Estimates, from a fitted model

For each compound: ML-estimated band gap [eV]; ML-estimated melting point [K]; ML-estimated formation enthalpy [eV atom⁻¹]; ML-estimated Debye temperature [K]
Mn$_{0.1}$Al$_{0.8}$Sb$_{0.9}$Te$_{0.2}$: 1.05 1053 -0.31 233
Ce3WO7: 1.96 2226 -3.38 368
SrEu$_{0.8}$Lu$_{0.2}$Zr$_{2}$O$_{6}$: 2.59 2421 -3.67 487
ordered AgCrSe$_{1.5}$S$_{0.5}$: 0.60 1228 -0.55 181
Ca2Nd2ZrO7: 5.01 2407 -3.65 471
In$_{1.91}$Sn$_{0.09}$O$_{3}$: 3.66 1974 -1.89 418
Cd3Cu2(ClSe2)2: 1.57 967 -0.66 181
KYHgSe$_{3}$: 2.41 1215 -1.38 175
RbLiCl1.9I0.1: 7.54 808 -2.15 213
Sm(GaO$_{2}$)$_{3}$: 4.53 1974 -2.66 482
K$_{2}$Cd$_{6}$Te$_{7}$: 1.72 1003 -0.64 134
Na$_{2}$SrSiS$_{4}$: 4.33 1353 -1.56 298
Ta$_{0.5}$Hf$_{0.54}$N$_{0.46}$O$_{1.5}$: 2.14 2339 -2.95 431
EuCd$_{0.5}$Zn$_{1.5}$Sb$_{2}$ (P$\bar{3}$m1): 0.45 1170 -0.58 199
Na$_{2}$In$_{4}$Sn$_{3}$S$_{2}$O$_{12}$: 2.85 1501 -1.79 373
Li2Mn(SeO3)2: 4.10 940 -1.62 356
CrPS: 0.69 1291 -0.67 447
KAgIn$_{2}$Ge$_{0.9}$Si$_{0.1}$Se$_{6}$: 2.00 986 -0.65 170
La0.5Nd0.5CoO2.985 (Pnma): 0.79 1966 -2.56 457
RbBi(SeO3)Cl2: 3.44 801 -1.36 178
Be$_{0.9}$Zn$_{0.1}$GeP$_{2}$: 1.86 1537 -0.33 536
Cu(NGeO)$_{2}$: 2.25 1322 -0.75 419
Al$_{0.01}$Ga$_{0.99}$Sb (F$\bar{4}$3m): 0.72 960 -0.22 270
In$_{2}$TeO$_{4}$: 2.87 1369 -1.54 282